Machine-learning estimates, not calculations

Calculations on Fm-3m ScSe(100) on Pnma Ca2Ge(001) with ML-r²SCAN+rVV10 (remark: this method failed a lab check: work of separation) yield a work of separation of 0.8 J/m².
Calculations on Mg3Sb2(0001) covered by Ta2C(0001) with ML-r²SCAN+rVV10 (remark: this method failed a lab check: work of separation) yield a work of separation of 2.22 J/m².
With ML-r²SCAN+rVV10, we obtain for Fm-3m BaS(100) on F-43m GaSb(100) a work of separation of 0.71 J/m².
Calculations on Fd-3m YPt2(100) on Fm-3m ScS(100) with ML-r²SCAN+rVV10 yield a work of separation of 1.94 J/m².
Calculations on a W(110) coating on O-terminated PtCoO2(01−11) (delafossite type) with ML-r²SCAN+rVV10 (remark: this method has passed no lab check, and failed one on pairs that react) yield a work of separation of 3.71 J/m².
Calculations on MnPd(001) covered by HfSiS(001) with ML-r²SCAN+rVV10 yield a work of separation of 1.63 J/m².
With ML-r²SCAN+rVV10, we obtain for CaZnF4(001) covered by ScS(100) (remark: this method failed a lab check: work of separation) a work of separation of 1.24 J/m².
Calculations on Pn-3m Cu2O(110) on Fddd Ag2SeO4(011) with ML-r²SCAN+rVV10 yield a work of separation of 1.56 J/m².
With ML-r²SCAN+rVV10, we obtain for SrMg2Sb2(0001) covered by hexagonal MoTe2(0001) a work of separation of 0.37 J/m².
Calculations on Mg3NF3(100) covered by Ba2ZrO4(001) with ML-r²SCAN+rVV10 yield a work of separation of 2.09 J/m².
Calculations on Y2Si2O7(110) covered by ZrN(100) with ML-r²SCAN+rVV10 (remark: this method failed a lab check: work of separation) yield a work of separation of 1.28 J/m².
With ML-r²SCAN+rVV10, we obtain for ScRh3(100) covered by MoN(10-10) a work of separation of 4.63 J/m².